These calculated values have been blurred a little, so none is exact

Calculations on Ag on Zn's site next to S on O's site in B4 ZnO with approximate HSE06 yield a binding energy evaluated at the conduction band's bottom of 0.19 eV.

Calculations on the interstitial F atom carrying total charge +1 in monoclinic HfO2 with approximate HSE06 (remark: The r2SCAN search in 96 sites also met a path whose top is at only about 1.8 eV; At the highest saddle the closed shell isn't the lowest electronic state; If the spin changes on the way, to 2 unpaired electrons, the barrier in r2SCAN could be as low as 1.86 eV; If the spin changes on the way, to 2 unpaired electrons, the barrier in HSE06 could be as low as 2.31 eV) yield a migration barrier (within the (1 0 0) plane) of 3.22 eV.

With approximate HSE06, we obtain for La in place of one Hf atom paired with a H atom at an interstitial site in hafnon (HfSiO4) a CBM-referenced depth of ε(+2/+1) of 6.89 eV.

Calculations on the Ge_Al-Zr_Al complex in α-Al2O3 with approximate HSE06 yield an association energy for Ge_Al(-1) + Zr_Al(+1) → Ge_Al–Zr_Al(0) of 1.5 eV.

Calculations on a complex of an O_C substitution and a C vacancy in 3C-SiC in F-43m with approximate HSE06 yield a +2/+1 level relative to the VBM of 1.4 eV.

Calculations on a complex of a Mg atom occupying a Ga site and a Sc atom occupying a Ga site in hexagonal GaN with approximate HSE06 yield a binding energy at E_F = the valence band's top of 0.1 eV.

Calculations on P(i) carrying total charge -1 in CaF2 in Fm-3m (fluorite-type) with approximate HSE06 yield a migration barrier (within the (1 1 1) plane) of 0.45 eV.

With approximate HSE06, we obtain for a complex of a single H interstitial and a vacancy on the O sublattice at nearest-neighbour separation in β-Ga2O3 in C2/m (remark: the atom fills the vacancy) an energy gain upon v_O(0) + H_i(+1) → v_O–H_i(+1) of 0.32 eV.

Calculations on C on B's site next to interstitial H in zinc-blende BN with approximate HSE06 yield a thermodynamic charge transition level (+2/+1) from the valence band of 1.53 eV.

With approximate HSE06, we obtain for H at an interstitial site directly beside the V_O defect in monoclinic ZrO2 (remark: the atom fills the vacancy) a location of ε(+3/+1) above the valence band edge of 2.8 eV.

With approximate HSE06, we obtain for the 1NN complex of the Si-on-Y substitution with the Al_Y substitutional defect in cubic Y2O3 in Ia-3 a pair binding energy at total charge +1 of 1.44 eV.

With approximate HSE06, we obtain for F on O's site next to N on O's site in anatase TiO2 (remark: F_O–N_O(+8) may not be converged; F_O–N_O(+6) has rearranged away from the named sites; F_O–N_O(+6) may not be converged) a ε(+8/+6) above the valence band maximum of 0.43 eV.

With approximate HSE06, we obtain for Li on the Zn site next to a V_Ga vacancy in crystalline InGaZnO4, with Ga and Zn ordered in rows (remark: the host may rearrange around Li_Zn–v_Ga(+1); Li_Zn–v_Ga(0) can rearrange into a lower defect; Li_Zn–v_Ga can rearrange into a lower defect) a +1/0 transition level relative to the CBM (downward) of 2.4 eV.

With approximate HSE06, we obtain for beryllium on the indium site in bixbyite In2O3 in Ia-3 a 0/-1 charge-state transition energy above the VBM of 1.29 eV.

With approximate HSE06, we obtain for a complex of one As atom in place of a host Si atom and Zr occupying one Si site at nearest-neighbour separation in alpha-quartz SiO2 in P3221 (remark: the host may rearrange around As_Si–Zr_Si(-1)) a binding energy associated with As_Si(-1) + Zr_Si(0) → As_Si–Zr_Si(-1) of 1.01 eV.

Calculations on O on the N sublattice next to F occupying one O site in orthorhombic Si2N2O with approximate HSE06 yield a E(0/-2) − E_VBM of 5.47 eV.

Calculations on a complex of P at a site normally held by Si and P substituting for Si at nearest-neighbour separation in beta-Si3N4 in P63/m with approximate HSE06 yield a transition level below conduction band (0/-2) of 0.78 eV.

With approximate HSE06, we obtain for a complex of a Mg atom occupying an Al site and Zn replacing an Al atom in wurtzite AlN in P63mc a 0/-1 charge-state transition energy above the VBM of 0.59 eV.

Calculations on a complex of boron replacing a silicon atom and boron on the silicon site in diamond cubic Si in Fd-3m with approximate HSE06 yield an energy released by the reaction B_Si(-1) + B_Si(-1) + 2 h⁺ → B_Si–B_Si(0) of -0.74 eV.

Calculations on the Mg_In-V_P pair in zinc-blende InP with approximate HSE06 yield a complex binding energy with E_F at mid-gap of 0.56 eV.